Estimates from a network trained on simulations for real and hypothetical materials (not calculations).

| Formula | Symmetry | Theory | Result |
|---|---|---|---|
| KFeTe₂O₈ | #164 | ML-r²SCAN+U | lead of parallel spins over the best other order -7 meV per magnetic atom |
| HfIrGe | #194 | ML-r2SCAN | cohesive energy 6.63 eV/atom |